tetragonal K₂PdCl₄(100)/tetragonal CuGaS₂(110) by ML-r²SCAN+rVV10 with HSE06 band edges => valence band offset (film relative to the substrate) -0.84 eV